# Estimates from a network trained on simulations for possibly hypothetical materials

* a-In22.6Sn7.8Zn5.4Ge3.1O61.1: ML-r2SCAN meta-GGA (remark: a learned potential made the glass) total dielectric constant (electronic + ionic) 15
* Cs6GePb2Cl8F4 (space group P21): ML-r2SCAN+rVV10 hole effective mass mh* 1.2 m_0